Calculated results with some random noise added

α-quartz SiO2 (space group P3221), C on Si's site next to C on Si's site | approximate HSE06 (remark: the host may rearrange around C_Si–C_Si(-1); the host may rearrange around C_Si–C_Si(-2); some electrons of C_Si–C_Si(-2) may be the host's own) | ε(-1/-2) measured down from the conduction band edge 1.06 eV